Approximate values from a learned model for possibly hypothetical materials

At the ML-DFT (r2SCAN) level, Ag3 In6 Mg1 Zn2 in P4₂/mmc shows a lowest plasmon of 10.8 eV.

According to ML-DFT (r2SCAN), LaPd2Al in Fm-3m has a lowest plasmon of 12.0 eV.